Properties predicted by machine learning for materials that may not exist

compound & space group & case & theory & remark & result \\
\hline
tetragonal MgHf$_2$Pt$_9$ & P4/mmm & - & ML-r2SCAN & - & dip reflectivity R$_{dip}$ 53.0 % \\
ferroelectric orthorhombic HfO$_2$(100)/As$_2$Te$_3$(001) interface & - & - & ML-r2SCAN+rVV10 with HSE06 band edges & - & CBO (HfO$_2$ relative to As$_2$Te$_3$) 2.11 eV \\
Sr4Pb4FeAl3Nb4O24 & P-43m & - & ML-HSE06 & - & magnetization 0.003 T \\
tetragonal CaBeAsF & P4/nmm & - & ML-r2SCAN & - & hole effective mass in the ab plane 0.277 m_e \\
cubic ClO$_7$ & Im$\bar{3}$m & 300 K & ML-r2SCAN & - & isochoric heat capacity per unit volume 2.00 MJ/(m³ K) \\
Sr2V2Cd4Cu3Pd7 & P-4m2 & - & ML-r2SCAN & - & first (lowest) plasmon energy 9.2 eV \\
trigonal MgZn$_2$N$_2$ & P$\bar{3}$m1 & - & ML-r2SCAN & - & hole effective mass in the ab plane 1.01 m_e \\
AlPO$_4$(10$\bar{1}$2) (berlinite structure) with a Sb(0001) overlayer & - & - & ML-r2SCAN+rVV10 & this method failed a lab check & wetting angle 110 deg \\
monoclinic Zr$_2$Nb$_4$Al$_3$Re$_3$C$_5$ & C2/c & - & ML-r2SCAN & - & elastic stiffness C44 133.1 GPa \\
tetragonal HfRuSi$_2$ & I4/m & - & ML-r2SCAN & - & SOC-corrected cohesive energy 6.07 eV atom⁻¹ \\
Y3Co2Si7 & Fmm2 & - & ML-r2SCAN & - & imaginary part of the relative permittivity at 633 nm 24.7 \\
trigonal Gd$_3$Sc$_3$TeS$_2$ & P3m1 & - & ML-r2SCAN & - & lowest bare plasma energy over all polarisations 1.19 eV \\
orthorhombic KTb$_2$Ag$_3$Te$_5$ & Cmcm & - & ML-r2SCAN+rVV10 & - & theoretical minimum κ$_L$ 0.376 W/m-K \\
orthorhombic Co$_5$B$_{16}$ & Pmma & - & ML-r2SCAN & - & average phonon frequency ⟨ω⟩ 543 cm⁻¹ \\
CuAg7O12 & P1 & - & ML-r2SCAN+rVV10 & - & cohesion energy 3.20 eV atom⁻¹ \\
tetragonal SrSi$_2$AuGa & I4mm & - & ML-r2SCAN & - & lowest bare plasma energy over all polarisations 3.59 eV \\
orthorhombic Sr$_3$Ti$_6$Be$_4$N$_2$O$_{16}$ & Pna2$_1$ & - & ML-r2SCAN+rVV10 & - & Young's modulus E 181 GPa \\
monoclinic SeOF$_2$ & P2$_1$ & - & ML-r2SCAN & - & elastic stiffness C12 7 GPa \\
orthorhombic CaLa$_3$Fe$_{16}$Si$_3$Ge & Cmmm & - & ML-r2SCAN & - & volumetric mass density 6.58 g/cm³ \\
PtTl2Cl4 & #123 & - & ML-r2SCAN+rVV10 and r2SCAN & - & Fröhlich polaron constant α of conduction electrons 3.9 \\
C7H5AgN2 & P21/c & - & ML-r2SCAN+rVV10 & - & Debye temperature T$_D$ 293 K \\
tetragonal CaMnPtGe$_2$ & I$\bar{4}$m2 & - & ML-r2SCAN & - & B/G 1.86 \\
triclinic ordered Sn$_{0.5}$Ge$_{0.5}$Se$_{1.5}$S$_{0.5}$ & P$\bar{1}$ & - & ML-r2SCAN & - & isochoric specific heat capacity (298 K) 0.307 J/(g K) \\
VRhAu & P4/nmm & - & ML-r2SCAN & - & volumetric mass density 13.1 g/cm³ \\